Surrogate-model predictions

ML-r²SCAN+rVV10 gives Pm-3n Nb3Ge(110) on Pm-3m SrMnO3(110) (remark: this method failed a lab check: work of separation) an interfacial work of separation of 3.6 J/m2.
ML-r²SCAN+rVV10 gives LaRu2(110)/GeSe(001) (remark: this method failed a lab check: work of separation) an interfacial work of separation of 2 J/m2.
ML-r²SCAN+rVV10 predicts that CoPt(100)/V2C(111) has an interfacial work of separation of 4.8 J/m2.
ML-r²SCAN+rVV10 predicts that triclinic HfZrO4(001) [baddeleyite (001)]/Y2Ti2O7(100) has an interfacial work of separation of 2.1 J/m2.